Read every value below as a machine-learned estimate of what the stated method would give, not as a calculation or measurement. Some random noise has been added.

The short answer is that the ML-HSE06 binding energy (positive if they attract) (between neutral defects) for cobalt at an interstitial site adjacent to vanadium at an interstitial site in IGZO (P2/m, monoclinic, ordered mixed crystal) is 0.8 eV.
With the ML-HSE06 functional, the binding energy (neutral defects, positive means attraction) for the S–N complex (S_{i}–N_{i}) in 2H-WS2 (P63/mmc, #194) works out to 0.9 eV.
With the ML-HSE06 functional, the binding energy (positive if they attract) (between neutral defects) for Pd_{Ga}–Ti_{i} in zinc-blende GaAs (F-43m, cubic) works out to 1.9 eV.
Density functional theory with ML-HSE06 puts the binding energy of the complex for neutral pair from neutral constituents (isolated defects minus complex) for a defect pair of a silicon-on-oxygen substitution and a zirconium-on-yttrium substitution (Si_O–Zr_Y) in C-type Y₂O₃ at 3.05 eV.
For a pair made of P replacing Be and H replacing O in wurtzite BeO, we find the ML-HSE06 pair binding energy (positive means attraction) for neutral defects to be 3.01 eV.
In ML-HSE06, the pairing energy (neutral pair from neutral constituents, energy released on pairing) associated with the Bi_O–Ni_Ge pair in tetragonal GeO2 is 3.79 eV.
The ML-HSE06 value of the binding energy of the complex for neutral pair from neutral constituents (positive means attraction) for the Ba_Mo–Ga_Mo pair in 2H-molybdenum(IV) sulfide (P6₃/mmc) is 1.21 eV.
If you need the binding energy Eb for neutral defects (positive means attraction) for the Mo–Zn complex (Mo_C–Zn_i) in C (Fd-3m, no. 227), ML-HSE06 gives about 4.5 eV.
Note on a defect pair of an interstitial Al atom and Co substituting for Ga in beta-gallium oxide (C2/m): binding energy (positive if they attract) (between neutral defects) with ML-HSE06 is about 0.66 eV.
The ML-HSE06 number for the binding energy E_b for neutral pair from neutral constituents (positive means attraction) of a nearest-neighbor Br_Sb–Ag_i pair in GaSb-I is 0.2 eV.
For a pair made of Ta in an interstitial position and vanadium in an interstitial position in alpha-Al$_{2}$O$_{3}$, the ML-HSE06 association energy for neutral pair from neutral constituents (isolated defects minus complex) is 1.0 eV.
This section concerns a pair made of an interstitial Zn atom and Bi substituting for Al in rhombohedral LaAlO3, whose association energy for neutral pair from neutral constituents (positive if bound) in ML-HSE06 is about 0.69 eV.
For a system consisting of a pair made of an interstitial zinc atom and cadmium incorporated on the zirconium sublattice in zircon-type ZrSiO₄, the ML-HSE06 binding energy (positive if they attract) (between neutral defects) is 6.54 eV.
If ML-HSE06 is used for a Si–H defect pair (Si_Sb–H_i) in zinc-blende GaSb (F-43m, #216), the resulting binding energy (positive if they attract) (between neutral defects) is 1.6 eV.
Within ML-HSE06, the binding energy for neutral defects (positive = bound) for Sc on Hf's site next to interstitial Ta in HfO2 (Pca21) comes to 5.42 eV.
For an interstitial iron atom complexed with a silicon substitutional on titanium (Feᵢ–Si_Ti) in rutile TiO₂ (P4₂/mnm), the binding energy of the complex (neutral pair from neutral constituents, energy released on pairing) at the ML-HSE06 level of theory is 0.5 eV.
With exchange and correlation described by ML-HSE06, the pair binding energy for neutral pair from neutral constituents (energy released on pairing) for vanadium substituting for Zn next to La substituting for Zn in cubic ZnTe is 0.5 eV.
Checked the ML-HSE06 pairing energy (neutral defects, > 0 is attractive) for a vanadium atom occupying a Ga lattice site neighboring the Ag interstitial in cubic gallium monoarsenide and got about 0.5 eV.
